Estimates for ideal, clean interfaces

According to surrogate r2SCAN+rVV10, AlB2(10-11) (P6/mmm) on top of Sr2PdO3(001) (Immm) (remark: this method failed a lab check: work of separation) has an ideal work of separation of 1.82 J/m2. At the surrogate r2SCAN+rVV10 level, a Pb(111)/SrVO3(110) stack (remark: this method has passed no lab check, and failed one on pairs that react) shows an ideal work of separation of 0.51 J/m2. At the surrogate r2SCAN+rVV10 level, P63/mmc Mg(0001) on Cmmm Ta5B6(111) shows an ideal work of separation of 2.54 J/m2. According to surrogate r2SCAN+rVV10, Ca3Ti2O7(110) (Cmc21) on top of LuPO4(110) (I41/amd) has an ideal work of separation of 0.98 J/m2. According to surrogate r2SCAN+rVV10, Pa-3 PdAs2(110) on P63/mmc WSe2(0001) (remark: this method failed a lab check: work of separation) has an ideal work of separation of 0.35 J/m2. According to surrogate r2SCAN+rVV10, LaSn3(100) (Pm-3m) on top of TiAlN2(001) (P4/mmm) [rock salt (100)] has an ideal work of separation of 1.56 J/m2. At the surrogate r2SCAN+rVV10 level, Pm-3m TiTc(110) on P-6m2 NbN(10-12) shows an ideal work of separation of 4.37 J/m2. According to surrogate r2SCAN+rVV10, ZrAl3(101) (I4/mmm) on top of InTe(110) (Fm-3m) has an ideal work of separation of 1.59 J/m2.